Formula & Symmetry & System & Theory & Remark & Result \\
\hline
Ac$_4$Be$_3$O$_9$ & #226 & (Ac_Be + Be_Ac) defect complex, charge: 0 & ML-r2SCAN & - & antisite pair formation energy (nearby sites) 3.96 eV \\
Ti$_3$SiC$_2$(0001)/Cu$_2$ZnSiS$_4$(110) contact & - & - & ML-r2SCAN+rVV10 with HSE06 band edges & this method failed a lab check & n-type Schottky barrier 1.24 eV \\
TiZn$_3$InP$_3$ & #139 & - & ML-r2SCAN & - & shear modulus 32.2 GPa \\
Cu2Au2Se7 & P-1 & - & ML-r2SCAN+rVV10 & - & hole eff. mass 0.93 m_e \\
YZr$_2$Ta$_3$Mo$_3$ & #38 & - & ML-HSE06 & - & estimated E$_{gap}$ 0.00 eV \\
amorphous silicon yttrium tantalum oxynitride (Y/(Si+Y+Ta) = 0.35, Ta/(Si+Y+Ta) = 0.12, N/(N+O) = 0.25) & - & - & ML-r2SCAN & a learned potential made the glass & E$_{form}$ -2.72 eV atom⁻¹ \\
ScAsSiO$_6$ & #188 & - & ML-r2SCAN, quasi-harmonic to first order & - & r²SCAN orientation-averaged coefficient of linear thermal expansion at 300 K 4.4 ppm/K \\
a-SiO$_2$/(Sn,Mg)O$_x$/a-HfO$_2$ (Sn:Mg = 75:25 in the interlayer) & - & - & ML-r2SCAN & a learned potential made the glass; this method failed a lab check; the HfO2 is largely crystalline & ΔV$_T$ -0.097 V \\
Y$_3$AgPdGaS$_6$ & #1 & - & ML-HSE06 & - & enthalpy of formation -1.55 eV atom⁻¹ \\
Rh$_3$PtH$_3$ & #223 & (211) surface plane & ML-r2SCAN & - & vacuum work function 5.00 eV \\
BaAl$_2$O$_4$(0001)/Mg$_3$Sb$_2$(10-11) heterointerface & - & - & ML-r2SCAN+rVV10 with HSE06 band edges & - & hole barrier from BaAl$_2$O$_4$ into Mg$_3$Sb$_2$ -4.34 eV \\
Si0.03125Ge0.96875/Si0.40625Ge0.59375 on Si0.75Ge0.25(001) & - & - & ML-HSE06 with spin–orbit coupling & this method failed a lab check & electron barrier from Si$_{0.03125}$Ge$_{0.96875}$ into Si$_{0.40625}$Ge$_{0.59375}$ -0.15 eV \\
RuPdF$_6$ & #148 & (0001) surface plane, from the bulk band edges & ML-r2SCAN+U & - & ionization energy 7.57 eV \\
Mn$_9$Zn$_3$Sn$_4$Ge$_8$ & #12 & (110) surface plane & ML-r2SCAN & - & meta-GGA (r2SCAN) adsorption energy for *F -1.02 eV \\
a-Ta$_{0.64}$Hf$_{0.28}$Nb$_{0.08}$O$_{2.36}$ & - & - & ML-r2SCAN with HSE06's shift & a learned potential made the glass; this method failed a lab check & estimated Tauc-plot optical bandgap 4.60 eV \\
Th$_2$SiC & #194 & - & ML-PBEsol & - & shear modulus 40.4 GPa \\
HoTl(110)/Cu$_2$CdSiSe$_4$(010) contact & - & - & ML-r2SCAN+rVV10 with HSE06 band edges & this method failed a lab check; 4f levels left out & n-type Schottky barrier 0.39 eV \\
amorphous Be0.6Si0.4O1.4 on InGaAs2 & - & - & ML-r2SCAN with hybrid band edges & a learned potential made the glass; this method failed a lab check & conduction-edge offset (barrier for electrons) 4.40 eV \\
amorphous Si46Y34B20 oxynitride with 50% N & - & - & ML-r2SCAN+rVV10 & a learned potential made the glass & mass per unit volume 3.68 g/cm³ \\
a-Zr$_{0.45}$Bi$_{0.44}$Te$_{0.11}$O$_{1.78}$ & - & - & ML-r2SCAN+rVV10 & a learned potential made the glass & E$_{form}$ -2.41 eV atom⁻¹ \\
H36C18S3N16 & C2/c & - & ML-r2SCAN+rVV10 & - & hole eff. mass 13.7 m_e \\
red lead & #114 & T = 300 K & ML-r2SCAN & - & phonon thermal conductivity of the isotopically pure crystal 1.18 W/m·K \\
FeB(110)/PbCl$_2$(100) contact & - & - & ML-r2SCAN+rVV10 with HSE06 band edges & this method failed a lab check & n-type Schottky barrier 1.62 eV \\
A15 tantalum & - & dilute Zr impurity & ML-r2SCAN & - & ΔH$_{sol}$ (elemental solute reference) 0.55 eV \\